{"compound": "copper mercury indium sulfide CuHg2InS4", "space_group": "Pmn21", "system": "Mg_Cu", "method": "ML-r2SCAN with HSE06 band edges", "remark": "further charges may be stable", "trap level Et − Ev (+1/0) [eV]": 0.71}
{"compound": "La2GaSIF", "space_group": "Cmmm", "method": "ML-r2SCAN+rVV10", "E_form [eV/atom]": -2.25}
{"compound": "LiTl2VCl6", "space_group": "C2/m", "method": "ML-r2SCAN+U and HSE06", "optical dielectric constant": 3.69}
{"compound": "Ba2Ti4O9Cl2", "space_group": "C2/m", "method": "ML-r2SCAN", "bulk modulus B [GPa]": 92}